Properties predicted by machine learning for known or invented materials (not calculations)

* Na$_{5}$YWS$_{2}$O$_{13}$ (P2$_{1}$/m, monoclinic): ML-DFT-r2SCAN hole mass 12.8 m_e
* BaNdS$_{4}$ (C2/c, monoclinic): ML-r²SCAN+rVV10 hole mass 1.48 m_e
* tetragonal C12H16AgBN4O6 (P-42_1c): ML-r²SCAN+rVV10 hole mass 8.9 m_e
* C$_{26}$H$_{32}$F$_{4}$N$_{4}$O$_{2}$Pt (P$\bar{1}$, triclinic): ML-r²SCAN+rVV10 hole mass 16.4 m_e
* C$_{9}$H$_{18}$N$_{2}$O$_{3}$S (P$\bar{1}$, triclinic): ML-r²SCAN+rVV10 hole mass 12.1 m_e
* Li$_{5}$Y$_{3}$CuO$_{8}$ (R$\bar{3}$c, rhombohedral): ML-DFT-r2SCAN hole mass 6.8 m_e
* C$_{11}$H$_{8}$BrNO$_{3}$ (P$\bar{1}$, triclinic): ML-r²SCAN+rVV10 hole mass 7.7 m_e
* BaSn(AsO$_{4}$)$_{2}$ (P$\bar{3}$, trigonal): ML-DFT-r2SCAN hole mass 3.4 m_e
* KHS4 (P-1): ML-r²SCAN+rVV10 hole mass 2.36 m_e
* K$_{4}$In$_{2}$Ag$_{2}$H$_{4}$Se$_{5}$O (C2, monoclinic): ML-HSE06 with spin-orbit coupling where it matters, averaged at 300 K, over all directions mean hole mass in HSE06 1.26 mₑ
* In$_{7}$Sn$_{2}$SeS$_{8}$ (Pbca, orthorhombic): ML-DFT-r2SCAN hole mass 1.50 m_e
* NiGaIS3 (P1): ML-r²SCAN+rVV10 hole mass 1.48 m_e
* ZrTe6Cl6 (Pbcm): ML-r²SCAN+rVV10 hole mass 1.74 m_e
* K2AgLiO2 (Ibam): ML-DFT-r2SCAN hole mass 2.40 m_e
* Sr$_{4}$Cu$_{3}$ReWO$_{14}$ (P1, triclinic): ML-r²SCAN+U hole mass 2.52 m_e
* cubic Na3UBr2Cl6 (P-43m, cubic): ML-r²SCAN+U hole mass 11.3 m_e
* CsMnLiS3 (Cmcm): ML-r²SCAN+rVV10 hole mass 1.28 m_e
* Cs$_{4}$PdP$_{2}$S$_{8}$ (P$\bar{1}$, triclinic): ML-r²SCAN+rVV10 hole mass 6.1 m_e
* Ba$_{2}$Gd$_{5}$Al$_{4}$SbO$_{17}$ (P2/m, monoclinic): ML-DFT-r2SCAN hole mass 2.63 m_e
* RbNdPo2 (R-3m): ML-r²SCAN+rVV10 hole mass 0.48 m_e
* ZnMo$_{2}$F$_{12}$ (R$\bar{3}$, rhombohedral): ML-r²SCAN+U hole mass 19.8 m_e
* MgSeCl (C2/m, monoclinic): ML-r²SCAN+rVV10 hole mass 1.29 m_e
* MgInAlAs$_{2}$Te (P6$_{3}$mc, hexagonal): ML-r²SCAN+rVV10 hole mass 0.65 m_e
* CsCuUSe$_{3}$ (Cmcm, orthorhombic): ML-r²SCAN+rVV10 hole mass 4.4 m_e